Machine-learning estimates for possibly hypothetical materials.

ML-r2SCAN+rVV10 with HSE06 band edges run on hexagonal NbAu₂(10-10) deposited on monoclinic Ba₂Bi₂O₅(10-1) (remark: this method failed a lab check) finished: n-type SBH = 0.2 eV
ML-GGA-PBEsol run on monoclinic Sb₃N₅ (P2₁/c), (011) slab finished: IP = 5.1 eV